Calculated results with some random noise added

When N on O's site next to Y on Zr's site in Hf0.5Zr0.5O2 in hafnia's polar orthorhombic form, with Hf and Zr in alternate (001) planes is calculated with approximate HSE06 (remark: the host may rearrange around N_O–Y_Zr(+4); N_O–Y_Zr(+4) may not be converged), the +4/+3 thermodynamic level (from VBM) is 1.63 eV.